Machine-learning estimates for known or invented materials (not simulated directly)

compound, method, ΦBn [eV]
Bi(0001)/BaO(001) stack, ML-r2SCAN+rVV10 with HSE06 band edges, 1.91
Be(0001)/Sc₂O₃(110) stack, ML-r2SCAN+rVV10 with HSE06 band edges, 2.02
Pd(001)/corundum-structured Al₂O₃(0001) stack, ML-r2SCAN+rVV10 with HSE06 band edges, 5.66
Be(0001)/baddeleyite-structured ZrO₂(1̄11) stack, ML-r2SCAN+rVV10 with HSE06 band edges, 1.45